# Predictions of a model fitted to DFT for materials that may not exist (not calculations)

[ML-r2SCAN+rVV10] RbAgHfBr6 in P-31c, #163: electron effective mass in the ab plane = 3.3 mₑ
[ML-DFT (r2SCAN)] Y2H4Te in R-3m: electron effective mass in the ab plane = 0.78 mₑ
[ML-r2SCAN+U] Sr7CaMnSi7O24 in R3m: electron effective mass in the ab plane = 22.8 mₑ
[ML-r2SCAN+U+rVV10] Tl11VFe2PbCl22 in P312: electron effective mass in the ab plane = 25.1 mₑ
[ML-r2SCAN+U] KCs2UBr6 in R3, #146: electron effective mass in the ab plane = 3.1 mₑ
[ML-r2SCAN+rVV10] Mg2Ga2Se5 in P-3m1, #164: electron effective mass in the ab plane = 0.135 mₑ
[ML-DFT (r2SCAN)] CdZnO2 in I-42d: electron effective mass in the ab plane = 0.112 mₑ
[ML-r2SCAN+U+rVV10] MgMnCl6 in R-3m, #166: electron effective mass in the ab plane = 3.5 mₑ